Approximate values: calculated results with some random noise added.

For reference, the approximate r²SCAN+rVV10 with HSE06 band edges valence offset (film less substrate) for I-42d CuAlTe2(001) on Fd-3m ZnGa2O4(100) is 4.37 eV.
Within approximate r²SCAN+rVV10 with HSE06 band edges, the valence offset (film less substrate) for I4/mmm OsAl2(001) on F-43m ZnS(110) comes to 1.7 eV.
Within the approximate r²SCAN+rVV10 with HSE06 band edges approximation, the valence offset (film less substrate) for Ag<sub>2</sub>GeO<sub>3</sub>(011) on an InGaSb<sub>2</sub>(100) [zincblende (110)] substrate takes the value -1.06 eV.
For P21 Te2O5(10-1) on P63/mmc MoTe2(0001), we find the approximate r²SCAN+rVV10 with HSE06 band edges valence offset (film less substrate) to be -3.21 eV.
The approximate r²SCAN+rVV10 with HSE06 band edges valence offset (film less substrate) for PtS(112) on a CdAs<sub>2</sub>(100) substrate is -0.34 eV.
Approximate r²SCAN+rVV10 with HSE06 band edges puts the valence offset (film less substrate) for RuAl<sub>2</sub>(101) on a TlF(100) substrate at 2.51 eV.
The approximate r²SCAN+rVV10 with HSE06 band edges data give the valence offset (film less substrate) for GaSe(0001) (P6<sub>3</sub>/mmc) on a CaHCl(001) substrate as 1.34 eV.
Note that the approximate r²SCAN+rVV10 with HSE06 band edges valence offset (film less substrate) for AlP(110) on a Ca<sub>3</sub>SnO(110) substrate is -2.26 eV.
In approximate r²SCAN+rVV10 with HSE06 band edges, the valence offset (film less substrate) associated with ZnSnSb<sub>2</sub>(100) on a CuFeO<sub>2</sub>(01-12) substrate is about 1.47 eV.
The approximate r²SCAN+rVV10 with HSE06 band edges data give the valence offset (film less substrate) for P42/mnm TiO2(100) on Fm-3m RbCl(100) as about -0.7 eV.
For trigonal SiO<sub>2</sub>(10-10) on a Cr<sub>2</sub>O<sub>3</sub>(01-12) substrate, the valence offset (film less substrate) expected from approximate r²SCAN+rVV10 with HSE06 band edges is -1.9 eV.
If approximate r²SCAN+rVV10 with HSE06 band edges is used for Ag<sub>2</sub>MoO<sub>4</sub>(110) on a cubic ZnS(110) substrate, the resulting valence offset (film less substrate) is about -0.95 eV.
Approximate r²SCAN+rVV10 with HSE06 band edges valence offset (film less substrate) for Zr<sub>3</sub>GeO<sub>8</sub>(001) on a GeAsSe(001) substrate: about -2.05 eV.
In the case of PbS(110) on a ZnSb(010) substrate, the valence offset (film less substrate) from approximate r²SCAN+rVV10 with HSE06 band edges is -0.79 eV.
